ML-r²SCAN+SOC gives Mg8B5N10Br [Imma] a r2SCAN band gap with spin-orbit coupling of 3.14 eV.
ML-r²SCAN+SOC gives HfSnF6 [C2/m] a r2SCAN band gap with spin-orbit coupling of 4.65 eV.
ML-r²SCAN+SOC gives MoW2Se4S2 [P2_1/m] a r2SCAN band gap with spin-orbit coupling of 0.69 eV.
ML-r²SCAN+SOC gives TbH21C25N4O15 [P-1] (remark: 4f levels left out) a r2SCAN band gap with spin-orbit coupling of 2.63 eV.
ML-r²SCAN+SOC gives C8H16Cl4S4Sr [Cmcm] a r2SCAN band gap with spin-orbit coupling of 3.36 eV.
ML-r²SCAN+SOC predicts that C16H12N2O4PbTi [P-1] has a r2SCAN band gap with spin-orbit coupling of 2.39 eV.
ML-r²SCAN+SOC predicts that Rb4Li4Zr3Se4O6 [P2_1/m] has a r2SCAN band gap with spin-orbit coupling of 2.53 eV.
ML-r²SCAN+SOC gives Hf6SnO2F22 [P63mc] a r2SCAN band gap with spin-orbit coupling of 5.39 eV.